Surrogate-model predictions

Q: What does estimated r²SCAN+rVV10 give for V(110) [Im-3m] on Li3P(10-10) [P6_3/mmc] (remark: this method failed a lab check: work of separation)?
A: The ideal work of separation is 1.4 J/m2.

Task: estimate the estimated r²SCAN+rVV10 result for CdTe(100) [F-43m] on YNiBi(100) [F-43m].
Answer: ideal work of separation 1.5 J/m2

Q: What does estimated r²SCAN+rVV10 give for Au(110) [Fm-3m] on TiSe2(0001) [P-3m1]?
A: The ideal work of separation is 0.9 J/m2.

Task: estimate the estimated r²SCAN+rVV10 result for TiO2(101) (anatase structure) with a CoAl(110) overlayer (remark: this method failed a lab check: a work of adhesion's change between two substrates).
Answer: ideal work of separation 1.1 J/m2

Task: estimate the estimated r²SCAN+rVV10 result for PbF2(110) (fluorite structure) with a CuZn(110) overlayer (remark: this method failed a lab check: a work of adhesion's change between two substrates).
Answer: ideal work of separation 0.5 J/m2

Task: estimate the estimated r²SCAN+rVV10 result for LaSn3(100) [Pm-3m] on Ti2GaN(0001) [P6_3/mmc].
Answer: ideal work of separation 3.4 J/m2

Task: estimate the estimated r²SCAN+rVV10 result for Pnnm CaBr2(010) on F-43m InSb(100).
Answer: ideal work of separation 0.3 J/m2

Task: estimate the estimated r²SCAN+rVV10 result for ZrGe2(021) [Cmcm] on Nb3B2(100) [P4/mbm].
Answer: ideal work of separation 3.1 J/m2

Task: estimate the estimated r²SCAN+rVV10 result for Pt2Si(112) [I4/mmm] on Ag3PO4(100) [P-43n] (remark: this method failed a lab check: work of separation).
Answer: ideal work of separation 1.7 J/m2

Task: estimate the estimated r²SCAN+rVV10 result for Al4CO4(110) [Cmc2_1] on Be2C(111) [Fm-3m].
Answer: ideal work of separation 1.4 J/m2

Task: estimate the estimated r²SCAN+rVV10 result for Pd2Si(11-21) [P-62m] on SrAg5(0001) [P6/mmm].
Answer: ideal work of separation 2.3 J/m2

Task: estimate the estimated r²SCAN+rVV10 result for NbSi2(10-10) [P6_222] on ZrMo2(111) [Fd-3m].
Answer: ideal work of separation 4.8 J/m2